Surrogate-model predictions

According to surrogate HSE06, W on the Sc sublattice as a nearest neighbour of Si at a site normally held by Sc in C-type Sc2O3 has a binding energy associated with Si_Sc(+1) + W_Sc(0) → Si_Sc–W_Sc(+1) of 0.29 eV. At the ML-predicted HSE06 level, interstitial Na and the W-on-B substitution on neighbouring sites in h-BN (P63/mmc) shows a stabilization energy of the pair in W_B(-1) + Na_i(+1) → W_B–Na_i(0) of 2.53 eV. According to ML-HSE06, Sn in place of one Ga atom paired with a Mn atom at an interstitial site in beta-Ga2O3 (C2/m) has a binding energy (positive if they attract) (Sn_Ga(+1) + Mn_i(+3) → Sn_Ga–Mn_i(+4)) of -1.26 eV. At the ML-predicted HSE06 level, a nearest-neighbor pair of an iron interstitial and a Cu_i interstitial in Si-I shows a charge-conserving binding energy for Cu_i(0) + Fe_i(0) → Cu_i–Fe_i(0) of 0.42 eV. According to ML-HSE06, a complex of a vacant Zn site and a Fe atom at an interstitial site in zinc-blende ZnTe has an energy lowering upon pairing, v_Zn(-1) + Fe_i(+1) → v_Zn–Fe_i(0) of 1.43 eV. At the surrogate HSE06 level, the Mo_Y substitutional defect and one Ni atom in an interstitial position side by side in cubic Y2O3 (Ia-3) shows a binding energy for all-neutral constituents of 0.72 eV. At the estimated HSE06 level, substitutional P on the In sublattice beside Ga at an In site in cubic In2O3 shows an association energy for Ga_In(0) + P_In(+2) → Ga_In–P_In(+2) of 0.29 eV. At the estimated HSE06 level, a complex of I in place of one N atom and substitutional In on the Al sublattice in wurtzite AlN shows a stabilization energy of the pair in I_N(+2) + In_Al(0) → I_N–In_Al(+2) of -0.01 eV. According to estimated HSE06, the nearest-neighbour pair of the Ca-on-Si substitution and Ga at a site normally held by O in α-quartz SiO2 (P3221) has a complex binding energy, Ca_Si(-2) + Ga_O(-1) → Ca_Si–Ga_O(-3) of -1.11 eV. According to ML-predicted HSE06, As in place of one Hf atom next to Be substituting for Hf in polar orthorhombic HfO2 has a binding energy when E_F lies at mid-gap of 0.88 eV. At the ML-predicted HSE06 level, the first-neighbour pair formed by Cl at a site normally held by F and Si on the Ca sublattice in CaF2 (Fm-3m) shows a binding energy (positive if they attract) (Cl_F(0) + Si_Ca(-2) → Cl_F–Si_Ca(-2)) of 1.34 eV. According to surrogate HSE06, Re on the Sn site next to a Si_Sn substitution in litharge-type SnO has a binding energy (positive if they attract) (Re_Sn(+2) + Si_Sn(0) → Re_Sn–Si_Sn(+2)) of 0.14 eV.